Estimates, from a fitted model

# ML-estimated volume per atom [Å³]; ML-estimated elastic modulus [gigapascals]; ML-estimated bulk modulus [gigapascals]; ML-estimated thermal conductivity κ [W/(cm K)]
Rb6CuTeO7 | 20.0 47.7 40.7 0.011
SnLaAlO4 | 14.21 125 92 0.023
Sr2Zn2Si3H4O12 | 11.42 89 68 0.016
InAg1.75Sb4.6P1.15Se11 | 26.2 34.0 29.9 0.0057
Be2NiN2Cl20O6F8 | 20.7 14.4 10.4 0.013
CaGaH5 | 10.92 49.9 29.9 0.027
Rb2V2SO4F6 | 16.02 33.1 20.8 0.011
CrO1.97F0.03 | 9.52 255 232 0.10
cesium dicyanamide (CsC2N3) | 20.0 16.0 18.0 0.028
RbTmV2H2O8 | 13.87 62 46.3 0.020
Cs2Li14Yb0.8Tb2.2O14 | 11.59 121 76 0.025
Rb4Hg3Se2F11 | 20.1 29.9 28.1 0.0064
SrEr2NiO5 | 12.78 189 145 0.025
Se2ClAu | 24.4 30.3 31.6 0.011
InFeCl4 | 25.8 24.1 19.4 0.012
NaH2ClO | 13.69 29.7 22.6 0.018
Cd5Bi2Te3Se5 | 29.3 38.5 34.4 0.0053
Ti6Ni16Au7 | 13.22 203 185 0.12
NaCeSe2 | 27.6 55 39.9 0.017
V3H8Re2O8 | 8.90 113 78 0.030
Rh4B | 12.40 262 267 0.23
NaCoH2N3O7 | 11.29 31.5 24.9 0.014
ErZnAgAs2 | 20.7 97 70 0.017
CsW3Se2 | 24.8 58 40.0 0.042
K3LaYb2Se6 | 29.2 53 39.5 0.015
PrAl2FO4 | 11.42 199 147 0.039
Si0.06AgC0.94NO | 15.15 17.2 17.4 0.009
HfZrTlSe5 (Pmma) | 26.9 46.9 35.4 0.009
Cs2LiBiBr6 | 35.5 20.9 15.8 0.0027
Mg5TiAl14HPd28 | 14.45 152 154 0.28
Co2BiBTe2O10 (P21/m) | 12.40 110 87 0.017
Ge4Rh4Tm3 | 17.43 169 143 0.11